Machine-learning estimates, not calculations

Formula, Method, Interfacial work of separation [J m⁻²]
TiAl(101) covered by ZrN(100), estimated r2SCAN+rVV10, 2.19